Estimates, from a fitted model

Columns: ML-estimated average atomic volume [Å³]; ML-estimated bulk modulus B [GPa]; ML-estimated formation enthalpy [eV/at.]; ML-estimated shear modulus [gigapascals]
Na3Cs3Ga2F12 | 16.57, 34.8, -3.1, 17.5
Ta6Cu2O15 | 11.50, 194, -2.7, 70
Cu2In2Sb3 | 23.8, 58, -0.10, 26.0
AgBP2H4PbO8 | 11.41, 44.4, -1.6, 21.4
Cs0.6Na0.4PO2 | 17.83, 28.0, -2.2, 15.2
cesium hexafluorotantalate (P41212) | 18.28, 11.6, -3.4, 7.1
SrLi4SbO6 | 10.55, 89, -2.3, 57
Y2NiGa12 (P4/nbm) | 18.08, 80, -0.39, 40.5
Ce2InP2 | 25.6, 71, -1.3, 37.5
K2AgSn0.8Ge0.2Se4 | 29.1, 19.3, -0.79, 10.1
TbCdAgS3 | 22.2, 61, -1.2, 24.3
Zr6Al23 | 17.37, 100, -0.44, 72
CsLu3F10 | 15.01, 66, -4.2, 34.0
Ge4.2H6C2.8NO2 | 12.95, 15.9, -0.30, 9.8
SrPt(AsO4)2 | 13.66, 63, -1.7, 34.2
Pr0.995Nd0.005Br3 | 29.8, 30.3, -2.3, 13.9
K2InF5 (Pnma) | 16.24, 31.3, -2.9, 15.9
Ga1.2P4Pt0.8C6NO14 (C2/c) | 15.58, 25.1, -1.5, 14.8
Sr2CePO6 | 14.51, 108, -3.4, 49.5
C4TeCl4O2 (C2/c) | 20.9, 8.7, -0.32, 4.60
SrBi6Nb4O20 | 14.00, 79, -2.2, 47.2
Ca2KGeO4H (P21/m) | 15.00, 51, -2.3, 27.4
BaCu7Bi3S6 | 20.3, 51, -0.48, 21.0
AgKGa2S4 | 23.6, 37.2, -0.9, 15.9